* IrO2 (110)/MgF2 (100): ML-r²SCAN+rVV10 with HSE06 band edges (remark: this method failed a lab check) electron barrier 4.18 eV
* P63/mmc Cr2AlC(0001) on P-4m2 HgCdTe2(112) [zincblende (110)]: ML-r²SCAN+rVV10 with HSE06 band edges (remark: this method failed a lab check) electron barrier -0.54 eV
* Pt2Si (100)/Ca2Si (001): ML-r²SCAN+rVV10 with HSE06 band edges (remark: this method failed a lab check) electron barrier 0.54 eV
* Ta (100)/LiCoO2 (0001), coincidence cell 2: ML-r²SCAN+rVV10 with HSE06 band edges (remark: this method failed a lab check) electron barrier 1.12 eV
* NbP (001)/AlInAs2 (100) [zincblende (110)]: ML-r²SCAN+rVV10 with HSE06 band edges (remark: this method failed a lab check) electron barrier 0.76 eV
* MgCu2 (110)/Tb2O2Te (101): ML-r²SCAN+rVV10 with HSE06 band edges (remark: this method failed a lab check; 4f levels left out) electron barrier 0.44 eV
* cubic NbN (100)/CaHCl (001): ML-r²SCAN+rVV10 with HSE06 band edges (remark: this method failed a lab check) electron barrier 0.67 eV
* PtTe (0001)/TlInSe2 (100): ML-r²SCAN+rVV10 with HSE06 band edges (remark: this method failed a lab check) electron barrier 0.11 eV
* Im-3m V(100) on P-3m1 ThCu2P2(10-11): ML-r²SCAN+rVV10 with HSE06 band edges (remark: this method failed a lab check) electron barrier -0.04 eV
* NiGe (001)/Ba2PCl (10-14): ML-r²SCAN+rVV10 with HSE06 band edges (remark: this method failed a lab check) electron barrier 0.55 eV
* Ti3AlC (100)/KSmS2 (0001), coincidence cell 2: ML-r²SCAN+rVV10 with HSE06 band edges (remark: this method failed a lab check; 4f levels left out) electron barrier 2.71 eV
* AuSn4 (010)/Ca2GeO4 (101): ML-r²SCAN+rVV10 with HSE06 band edges (remark: this method failed a lab check) electron barrier 1.91 eV
* Pd13Te3 (100)/Ba3In2O6 (001): ML-r²SCAN+rVV10 with HSE06 band edges (remark: this method failed a lab check) electron barrier 0.14 eV
* PtSi (100)/AlAs (110): ML-r²SCAN+rVV10 with HSE06 band edges (remark: this method failed a lab check) electron barrier 1.03 eV
* R-3m HgIn(01-12) on P42/ncm AuI(001): ML-r²SCAN+rVV10 with HSE06 band edges (remark: this method failed a lab check) electron barrier 0.98 eV
* Th (100)/GeF2 (011): ML-r²SCAN+rVV10 with HSE06 band edges (remark: this method failed a lab check) electron barrier 1.96 eV
* Au (100)/Ba2HfS4 (001): ML-r²SCAN+rVV10 with HSE06 band edges (remark: this method failed a lab check) electron barrier -0.08 eV
* FePt (001)/tetragonal HfO2 (001): ML-r²SCAN+rVV10 with HSE06 band edges (remark: this method failed a lab check) electron barrier 1.57 eV
* P42/mnm RuO2(101) on P-4m2 Ga2AsP(100) [zincblende (110)]: ML-r²SCAN+rVV10 with HSE06 band edges (remark: this method failed a lab check) electron barrier 1.19 eV
* V (100)/K3Bi (0001): ML-r²SCAN+rVV10 with HSE06 band edges (remark: this method failed a lab check) electron barrier -0.46 eV
* C2/m Nb6C5(110) on Pbca ZnSb(001): ML-r²SCAN+rVV10 with HSE06 band edges (remark: this method failed a lab check) electron barrier 0.49 eV
* Fe (110)/AgInO2 (01-12): ML-r²SCAN+rVV10 with HSE06 band edges (remark: this method failed a lab check) electron barrier -0.11 eV
* HfN (100)/CaSnF6 (01-12): ML-r²SCAN+rVV10 with HSE06 band edges (remark: this method failed a lab check) electron barrier 0.63 eV
* Co2FeAl (110)/hexagonal MoS2 (0001): ML-r²SCAN+rVV10 with HSE06 band edges (remark: this method failed a lab check) electron barrier 0.63 eV